Every entry in this file is a machine-learned estimate of what the listed functional would return, not a calculated or measured result. Some random noise has been added.

In this work, the separation energy per unit area (after relaxation, impurity kept on the side that minimizes the energy) for the interface between Ir(111) and PtCoO2(11-20) (delafossite structure) containing 4.3e14 N atoms per square centimetre (remark: not checked against measurements) at the surrogate r2SCAN level is about 1.5 J/m².
In the case of a film of Fe(110) on Co2Si-type Ni2Si(210) with 1.1e15 atoms/cm² of S at the interface (remark: not checked against measurements), the relaxed interfacial work of separation from surrogate r2SCAN is 0.65 J/m2.
With the surrogate r2SCAN functional, the relaxed adhesion energy (work per area to split the interface, minimized over which surface keeps the impurity) for the Ag(111)/Al-ended 211 MAX-type Ti2AlC(0001) interface with 0.56 ML of Cl (remark: not checked against measurements) works out to 0.08 J/m2.
For the interface between Pd(111) and RuO2(110) (rutile structure) containing 12.8 Ti atoms per square nanometre (remark: this method has passed no lab check, and failed one on pairs that react), we find the surrogate r2SCAN+rVV10 work of adhesion (energy per area to part the interface into relaxed surfaces, leaving the impurity where the energy is lower) to be 4.1 J/m².
Applied to delafossite-type PdCoO2(01-12) coated with Fe(110), with an amount of O equivalent to 0.60 ML at the boundary (remark: not checked against measurements), surrogate r2SCAN gives the relaxed adhesion energy (work per area to split the interface, minimized over which surface keeps the impurity) as 0.66 J/m².
Property: relaxed work of adhesion; system: K(110)/C-ended W2C(110) (ζ-Fe2N structure) with 2.5 atoms/nm² of H between film and substrate (remark: this method has passed no lab check, and failed one on pairs that react); surrogate r2SCAN+rVV10 value: about 1.4 J/m2.
With surrogate r2SCAN+rVV10, the interfacial work of separation (both surfaces relaxed, impurity retained by the one that binds it more strongly) for Nb(110) on ζ-Fe2N-type V2C(111) with Al at a coverage of 0.92 ML where the two meet (remark: this method has passed no lab check, and failed one on pairs that react) is 3.6 J/m².
Note that the surrogate r2SCAN work of separation (relaxed, with the impurity staying on whichever surface gives the lower energy) for Cr(110) deposited over P at 1/3 monolayer coverage on TaN-ended ε-TaN-type TaN(11-21) (remark: not checked against measurements) is about 2.2 J/m2.
Turning to TaN(10-11) (ε-TaN structure) coated with Y(0001), with a sheet density of 5.0e14 N atoms per cm² at the boundary (remark: not checked against measurements), the surrogate r2SCAN relaxed work of separation (cost per unit area of detaching the film, with the impurity on the more favourable face) amounts to 2.1 J/m2.
In the surrogate r2SCAN description of Ce(001) bonded to Zr-ended ZrB2(0001) (aluminium diboride structure) with a sheet density of 1.2e15 N atoms per cm² in between (remark: not checked against measurements), the interfacial work of separation (both surfaces relaxed, impurity retained by the one that binds it more strongly) is 3.93 J/m².
